At the ML-r²SCAN+rVV10 level, F9 Sc2 Y1 in P4/mbm, #127 shows an effective mass (holes) of 4 mₑ. At the ML-r2SCAN meta-GGA level, Cu4 Sc1 Si1 Ti1 Zn1 in P4/mmm, #123 shows an estimated bandgap of 0.0 eV. According to ML-r2SCAN meta-GGA, the (010) surface plane of Ru3 Te5 in Pmn2₁, #31 has a r2SCAN-calculated hydrogen adsorption energy ΔE_H of -0.4 eV. At the ML-r2SCAN meta-GGA level, a neutral S vacancy in HfS2 in P42/mnm (S-rich) shows an energy of formation of 4.0 eV. According to ML-r²SCAN and r²SCAN+rVV10, Cd6 S2 Se3 Te1 in C2/m, #12 has an ion-clamped dielectric constant of 9. According to an ML model of a dielectric-dependent hybrid + SOC, the junction between β-AlₓIn₁₋ₓGaO₃ (x = 0.5) and β-(AlₓGa₁₋ₓ)₂O₃ (x = 0.25) grown on β-Al₀.₅In₀.₂₅Ga₁.₂₅O₃(001) (remark: this method failed a lab check) has a CBO (β-Al₀.₅Ga₁.₅O₃ − β-Al₀.₅In₀.₅GaO₃) of 0.4 eV. At the ML-r2SCAN meta-GGA level, amorphous 54.3SnO₂·15.6Ga₂O₃·30.1SiO₂ (remark: a learned potential made the glass) shows a low-frequency dielectric constant of 11. According to ML-r2SCAN meta-GGA, a-Fe₂₈Ge₅Te₆₇ (remark: a learned potential made the glass) has a low-frequency dielectric constant of 24. According to ML-r2SCAN meta-GGA, Chevrel-phase LaMo₆Se₈ (remark: without LO-TO splitting) has a top zone-centre optical mode of 316 1/cm. According to ML-r²SCAN+U+rVV10, CoCaF4 in C2 has a ΔH_f of -3.3 eV/atom. At the ML-r2SCAN meta-GGA level, the (010) surface of BaPbLa2Ga2O8 in P-1 shows an ionization energy of 5.4 eV. At the ML-r²SCAN with HSE06 band edges level, Fe₅Si₃ in contact with ZnO (000-1) (remark: this method failed a lab check) shows an n-SBH of -0.2 eV.